Surrogate-model predictions

Formula  Symmetry  Case  Theory  Remark  Result
C  Fd-3m  Al on C's site next to La on C's site  estimated HSE06 hybrid DFT  -  E_b (p-type limit, E_F = E_v, positive means attraction) 4.32 eV
4H-silicon carbide  -  Ti_Si-C_i associate  ML-predicted HSE06 hybrid DFT  -  E_b ((Ti_Si-C_i)′′ formed from Ti_Si× + C_i′′, positive means attraction) 1.52 eV
anatase (titania)  -  As_Ti-La_Ti associate  ML-HSE06 hybrid DFT  shallow levels aren't counted  E(0/2-) - E_VBM 3.42 eV
zinc(II) oxide  -  Sr_Zn-Zn_i associate  ML-predicted HSE06 hybrid DFT  -  E_b ((Sr_Zn-Zn_i)•• formed from Sr_Zn× + Zn_i••, positive means attraction) 0.38 eV
β-Ga2O3  C2/m  As on O's site next to interstitial Na  ML-predicted HSE06 hybrid DFT  -  E_b (neutral pair from neutral constituents, positive means attraction) 2.13 eV
monoclinic hafnia  -  Vac_Hf-O_i associate  ML-predicted HSE06 hybrid DFT  shallow levels aren't counted  E_CBM - E(0/2-) 3.71 eV
Si  Fd-3m  Fe migration by the vacancy mechanism, diamond-cubic, on Si's site, paired with a vacancy of Si, charge -2  ML-predicted r2SCAN meta-GGA  -  migration barrier 1.51 eV
bixbyite indium(III) oxide  Ia-3, #206  Mo_In-Na_i associate  estimated HSE06 hybrid DFT  shallow levels aren't counted  E(4+/3+) - E_VBM 1.25 eV
aluminum nitride  -  Al_N-C_N associate  ML-estimated HSE06 hybrid DFT  -  E_b ((Al_N-C_N)• formed from Al_N•• + C_N′, positive means attraction) 2.34 eV
cadmium telluride  -  hafnium hopping between interstitial positions, 4+ charge state  ML-HSE06 hybrid DFT  -  migration barrier 1.59 eV
hafnium orthosilicate  I4_1/amd, #141  La_Hf-W_Si associate  ML-predicted HSE06 hybrid DFT  shallow levels aren't counted  E(+/0) - E_VBM 3.82 eV
zincblende zinc sulphide  F-43m, #216  chlorine hopping between interstitial positions, 3+ charge state  ML-estimated HSE06 hybrid DFT  -  migration barrier 1.52 eV
alpha-quartz silicon dioxide  -  Vac_Si-Fe_i associate  ML-estimated HSE06 hybrid DFT  -  E_b (E_F = E_v + E_g/2, positive means attraction) 5.15 eV
rutile stannic oxide  -  C_O-Co_i associate  surrogate HSE06 hybrid DFT  -  E_b ((C_O-Co_i)•••••• formed from C_O•••• + Co_i••, positive means attraction) -2.22 eV
ordered Hf0.5Zr0.5O2  Pc, #7  In_Zr-Sc_Zr associate, ordered alloy structure  surrogate HSE06 hybrid DFT  -  E_b (E_F = E_v + E_g/2, positive means attraction) -0.13 eV
gallium(III) nitride  -  pair made of a lithium atom occupying a gallium lattice site and the vanadium interstitial  ML-HSE06 hybrid DFT  shallow levels aren't counted  E(2+/+) - E_VBM 0.33 eV
tetragonal zirconium dioxide  P4_2/nmc, #137  carbon hopping between interstitial positions, 4+ charge state  ML-HSE06 hybrid DFT  -  migration barrier 1.48 eV
gallium(III) arsenide  -  Na_Ga-H_i associate  ML-predicted HSE06 hybrid DFT  shallow levels aren't counted  E(0/-) - E_VBM 0.07 eV
orthorhombic disilicon dinitride oxide  Cmc2_1, #36  tantalum hopping between interstitial positions, neutral charge state  surrogate r2SCAN meta-GGA  -  migration barrier 0.94 eV
rocksalt zirconium mononitride  Fm-3m, #225  Vac_Zr-mediated Sb_Zr diffusion  ML-predicted r2SCAN meta-GGA  -  migration barrier 3.44 eV
rhombohedral perovskite LAO  -  C_O-Ge_La associate  ML-predicted HSE06 hybrid DFT  shallow levels aren't counted  E(0/-) - E_VBM 3.07 eV
rhombohedral lithium tantalate  R3c, #161  vanadium hopping between interstitial positions, 3+ charge state  ML-predicted r2SCAN meta-GGA  -  migration barrier 2.27 eV
magnesia  -  As_Mg-Zr_Mg associate  estimated HSE06 hybrid DFT  shallow levels aren't counted  E(4+/3+) - E_VBM 1.49 eV
alpha-quartz GeO2  P3121  C on O's site next to Sc on Ge's site  surrogate HSE06 hybrid DFT  -  E_b ((C_O-Sc_Ge)′ formed from C_O× + Sc_Ge′, positive means attraction) -0.48 eV